Estimates from a network trained on simulations for materials that may not exist.

Hf₃NiPd₂Al₃ intermetallic (P-62m, No. 189) by ML-r2SCAN => plasma frequency 3.10 eV
Ta₆Mo₅Ga intermetallic (Immm, No. 71) by ML-r2SCAN => formation energy -0.19 eV/atom
Be₃Al₂In₇Sn₃As₁₅ (C2, No. 5) by ML-HSE06 with spin-orbit coupling => predicted band gap 0.96 eV
LaIr₂As₂ (lanthanum iridium arsenide) (I4/mmm, No. 139) by ML-r2SCAN => predicted band gap 0.00 eV
In₀.₉₃₇₅Ga₀.₀₆₂₅P/In₀.₅Al₀.₀₆₂₅Ga₀.₄₃₇₅As heterojunction grown on GaSb(110) by ML-HSE06 + spin-orbit coupling (remark: this method failed a lab check) => hole barrier from the first layer into the second -0.34 eV
NiPdAu₂ intermetallic (P4/mmm, No. 123) by ML-r2SCAN => predicted band gap 0.00 eV
melt-quenched amorphous tantalum zinc hafnium oxide (Ta₀.₆₇Zn₀.₁₉Hf₀.₁₄O₂.₁₄₅) by ML-r2SCAN+rVV10 (remark: a learned potential made the glass) => formation energy -2.96 eV/atom
ML PtTe₂/Au (100) by ML-r2SCAN+rVV10 => unrelaxed work of separation 1.06 J/m²
Mg₆Se₅S (C2/m, No. 12), substitutional F impurity at the S site by ML-HSE06 (remark: further charges may be stable) => transition level above valence band (+1/0) 2.83 eV
amorphous S80Ti20 oxide by ML-r2SCAN (remark: a learned potential made the glass) => predicted gap with tail states 2.68 eV
AgLiRuO₃ (silver lithium ruthenium oxide) (C2/m, No. 12) by ML-r2SCAN => electron effective mass 4.3 m_e
NaCoH₄ (sodium cobalt hydride) (Imma, No. 74), (011) facet by ML-r2SCAN => surface energy 0.42 J/m2
LiMnH₄Ta₄O₁₄ (P-1, No. 2) by ML-r2SCAN+U+rVV10 => formation energy -2.45 eV/atom
K16Hg5Te8 (P4/mmm) by ML-r2SCAN+rVV10 => shear modulus 9.8 GPa
CuPd (110) deposited on BaO (110) by ML-r2SCAN+rVV10 (remark: this method failed a lab check) => work of separation 1.30 J/m²
BaCa₂AlO₄F (I4/mcm, No. 140), O-site vacancy by ML-DD-RSH-CAM (remark: further charges may be stable) => transition level above valence band (+1/0) 4.66 eV
YZrSi3 (Cmcm), (111) surface by ML-r2SCAN => surface energy 1.21 J/m2
LaBiTiO₆ (lanthanum bismuth titanium oxide) (P312, No. 149), substitutional N impurity at the O site by ML-r2SCAN with HSE06 band edges (remark: further charges may be stable) => transition level above valence band (0/-1) 2.19 eV
AuIn₂Sn intermetallic (R-3m, No. 166), (0001) facet by ML-r2SCAN => work function 4.11 eV
SrPdO₂ (strontium palladium oxide) (Cmcm, No. 63) by ML-r2SCAN => static dielectric constant 10.6
SrGeN₂ (I-42d, No. 122), T = 300 K by ML-r2SCAN+rVV10 => isotopically pure lattice thermal conductivity 5.0 W/(m K)
ML SnS₂/In (001) by ML-r2SCAN+rVV10 with HSE06 band edges (remark: this method failed a lab check) => electron barrier 0.20 eV
ML MoTe₂/Ag (100) by ML-r2SCAN+rVV10 => unrelaxed work of separation 0.79 J/m²
C4H2OS4 (P21/c) by ML-r2SCAN+rVV10 => shear modulus 6.2 GPa